Learned estimates of DFT results for real and hypothetical materials (not simulated directly).

| Crystal | Symmetry | Functional | Remark | Result |
|---|---|---|---|---|
| La2Lu4Bi2SO6(10-13) surface | P-3m1, trigonal | an ML model of the study of adsorption in HSE06+D4 (starting from r2SCAN's structures) | - | energy of adsorption of NH3 from the D4-corrected HSE06 hybrid functional -1.2 eV |
| melt-quenched amorphous Y0.55Co0.27Hf0.18 | - | ML-r2SCAN meta-GGA | a learned potential made the glass; the modulus is about 15% above a fully relaxed glass's | modulus of elasticity 48 GPa |